crystal & space group & theory & long-wavelength refractive index \\
\hline
K2NbAlF6 & C2/m & ML-r²SCAN shifted to the HSE06 gap & 1.62 \\
Sr3ZnSi2 & P21/c & ML-r²SCAN shifted to the HSE06 gap & 3.38 \\
GdFe$_{2}$O$_{4}$ & #15 & ML-r²SCAN shifted to the HSE06 gap & 2.29 \\
RbTlHgCl$_{6}$ & #2 & ML-r²SCAN+rVV10 shifted to the HSE06 gap & 1.81 \\
Ca$_{4}$PSe$_{2}$Br & #10 & ML-r²SCAN+rVV10 shifted to the HSE06 gap & 2.30 \\
C$_{8}$H$_{13}$Cl$_{2}$NO$_{4}$ & #4 & ML-r²SCAN+rVV10 shifted to the HSE06 gap & 1.63 \\
Ta$_{4}$Al$_{3}$InSn$_{4}$O$_{24}$ & #149 & ML-r²SCAN shifted to the HSE06 gap & 2.01 \\
AgSbO$_{2}$ & #53 & ML-r²SCAN shifted to the HSE06 gap & 2.22 \\
ThSe$_{2}$Br$_{3}$N$_{2}$F & #15 & ML-r²SCAN+rVV10 shifted to the HSE06 gap & 2.27 \\
AcNdAg$_{2}$O$_{4}$ & #2 & ML-r²SCAN shifted to the HSE06 gap & 2.08 \\
Tl$_{2}$CuZnBr$_{6}$ & #12 & ML-r²SCAN+rVV10 shifted to the HSE06 gap & 2.25 \\
Ba6MnZn4InO13 & Cmce & ML-r²SCAN shifted to the HSE06 gap & 1.97 \\
CsGd$_{2}$NbO$_{6}$ & #12 & ML-r²SCAN shifted to the HSE06 gap & 1.93 \\
Bi$_{3}$InTe$_{6}$ & #160 & ML-r²SCAN shifted to the HSE06 gap with spin–orbit coupling & 5.34 \\
CdGeTeO$_{6}$ & #163 & ML-r²SCAN+U shifted to the HSE06 gap & 1.89 \\
CsPCl$_{4}$ & #12 & ML-r²SCAN+rVV10 shifted to the HSE06 gap & 1.80 \\
K$_{2}$Tl$_{2}$SnCl$_{6}$ & #12 & ML-r²SCAN+rVV10 shifted to the HSE06 gap & 1.90 \\
TlNdP$_{2}$S$_{7}$ & #14 & ML-r²SCAN+rVV10 shifted to the HSE06 gap & 2.39 \\
C$_{19}$H$_{15}$NO$_{2}$S & #2 & ML-r²SCAN+rVV10 shifted to the HSE06 gap & 1.85 \\
C$_{4}$Br$_{12}$AgAs$_{8}$ & #2 & ML-r²SCAN+rVV10 shifted to the HSE06 gap & 2.46 \\
Li$_{4}$PdPuO$_{6}$ & #5 & ML-r²SCAN shifted to the HSE06 gap & 2.28 \\
AuVO4 & Cc & ML-r²SCAN+rVV10 shifted to the HSE06 gap & 2.23 \\
Sr2GeF8 & C2/m & ML-r²SCAN shifted to the HSE06 gap & 1.429 \\
Bi$_{2}$OS$_{2}$ & #2 & ML-r²SCAN+rVV10 shifted to the HSE06 gap & 2.98 \\